- trigonal PbCd2Cl6 (P-31m): ML-r2SCAN formation energy -1.4 eV atom⁻¹
- Sc2S3 (P-1), Cr on Sc's site: ML-HSE06 (remark: further charges may be stable) (+/0) thermodynamic transition level above the valence band edge 0.0 eV
- PtSi3/a-Al2O3: ML-r2SCAN (remark: a learned potential made the glass) work of separation W_sep without relaxation 1.8 J/m^2
- Ir (Fm-3m), dilute In solute: ML-r2SCAN enthalpy of dissolution of the solute from its elemental form 0.5 eV